Estimates, from a fitted model

For each compound: ML-estimated band gap [electron-volts]; ML-estimated enthalpy of formation ΔH_f [eV per atom]; ML-estimated Debye temperature [K]; ML-estimated atomic volume Ω [Å³]; ML-estimated Hill shear modulus [GPa]
CsAsS2 is 2.6 -0.77 141 32 6.6
Zn0.292Cd0.073Ga0.453S is 3.4 -0.97 314 21 28.6
RbDyZnS3 is 3.3 -1.76 237 25 20.9
Ba2HgSe3 is 2.0 -1.63 176 32 19.3
Si0.01Zr0.99S2 is 1.8 -1.76 276 23 25.6
La0.97Sr0.03CoO3 is 0.50 -2.57 424 11.2 73
NaI3 is 1.6 -0.72 103 41 3.91
Mn0.15N0.85H4CdC6PO5 is 2.6 -0.75 285 11.4 10.8
BiSF is 1.7 -1.30 197 20 22.4
Cs6NbBi2AsO11 is 3.3 -1.94 180 22 13.7
Pb5Cd3S8 is 1.5 -0.59 203 24 24.8
Na0.98Ag0.02YbSe2 is 1.9 -1.78 216 25 23.0
Zr1.86CuSe0.8S3.2 is 1.1 -1.47 280 21 29.7
Cr0.85Ru0.15Si2 [P6222] is 0.42 -0.30 762 12.3 146
NaBiSeO is 1.1 -1.11 213 21 23.4
NdZnTeO is 2.2 -2.09 228 21 31.2